Estimates, from a fitted model

# ML-estimated θ_D [K]
Ir15Ni2Se15, 231
MgGe3, 315
HgFe2S4, 219
CuPt2Au7, 193
SmCu5In, 284
CaPt2PdO6, 377
Ag9Sb9Pb5O25, 212
Sc2Al4Ag2Ge2C3, 436
P21/c VSiSe4H, 220
NdRu3C, 349
F-43m CeNi4Zn, 329
Li6Hf4Ti2O15, 496
LaPIr0.09Rh0.91, 267
SiFeTe3, 187
GeCu, 330
Sc2Ca3Zn5O11, 485